formula	functional	remark	electron barrier [eV]
zinc(10-10)/platinum disulfide monolayer junction	ML-r2SCAN+rVV10 with HSE06 band edges	this method failed a lab check	0.78
ruthenium(11-20)/platinum ditelluride monolayer junction	ML-r2SCAN+rVV10 with HSE06 band edges	this method failed a lab check	1.21
zirconium ditelluride/hafnium diselenide monolayer junction	ML-r2SCAN+rVV10 with HSE06 band edges	this method failed a lab check	0.31
ruthenium dioxide (110)/bismuth oxychloride monolayer junction	ML-r2SCAN+rVV10 with HSE06 band edges	this method failed a lab check	0.52